Neural-network predictions for materials that may not exist (not calculations):

ML-r2SCAN run on Ba3Zn2Ag4 (C2/m) finished: 44 component of the elastic stiffness tensor in Voigt notation = 13 GPa
ML-r2SCAN run on Sc3RhMo2 (P-3m1) finished: 44 component of the elastic stiffness tensor in Voigt notation = 47 GPa
ML-r2SCAN run on Cs3NaCr2O8 (P-3m1) finished: 44 component of the elastic stiffness tensor in Voigt notation = 13 GPa
ML-r2SCAN run on Sr2Pd4ZnSi3 (P-4m2) finished: 44 component of the elastic stiffness tensor in Voigt notation = 44 GPa
ML-r2SCAN run on CaMg4In8 (I4/mmm) finished: 44 component of the elastic stiffness tensor in Voigt notation = 12 GPa
ML-r2SCAN+rVV10 run on Y5Ti5MnSe4S11 (I-4m2) finished: 44 component of the elastic stiffness tensor in Voigt notation = 32 GPa
ML-r2SCAN run on Ce2Y9Mg2Sc6 (R-3m) finished: 44 component of the elastic stiffness tensor in Voigt notation = 23 GPa
ML-r2SCAN run on La3ZnSi3 (Imm2) finished: 44 component of the elastic stiffness tensor in Voigt notation = 46 GPa
ML-r2SCAN+rVV10 run on SrAg2AsS4 (I222) finished: 44 component of the elastic stiffness tensor in Voigt notation = 12 GPa
ML-r2SCAN run on Ba2Au3P (Pmm2) finished: 44 component of the elastic stiffness tensor in Voigt notation = 25 GPa
ML-r2SCAN run on Sc5Pd2Au5 (C2/m) finished: 44 component of the elastic stiffness tensor in Voigt notation = 47 GPa
ML-r2SCAN run on BaCu2Mo (P63/mmc) finished: 44 component of the elastic stiffness tensor in Voigt notation = 7 GPa
ML-r2SCAN+rVV10 run on La6BiSi5 (C2/m) finished: 44 component of the elastic stiffness tensor in Voigt notation = 48 GPa
ML-r2SCAN+U run on VSiF6 (R-3) finished: 44 component of the elastic stiffness tensor in Voigt notation = 56 GPa
ML-r2SCAN run on Zr4RhCu (Cmmm) finished: 44 component of the elastic stiffness tensor in Voigt notation = 61 GPa
ML-r2SCAN+U run on Ba3Cr2CO9 (C2) finished: 44 component of the elastic stiffness tensor in Voigt notation = 35 GPa